Rough figures, taken from calculations and perturbed at random

4H-silicon carbide, complex formed by carbon-site fluorine and silicon-site germanium
functional: approximate hybrid DFT (HSE06)
binding energy (($\mathrm{F_{C}}$–$\mathrm{Ge_{Si}}$)$^{1-}$ from $\mathrm{F_{C}}^{1-}$ + $\mathrm{Ge_{Si}}^{0}$, positive if bound): 0.18 eV